Estimates for ideal, clean interfaces

compound; theory; remark; work of separation [J/m²]
cubic Ra(110) on triclinic HfZrO4(001) [baddeleyite (001)]; ML-estimated r2SCAN+rVV10; this method failed a lab check: work of separation; 0.92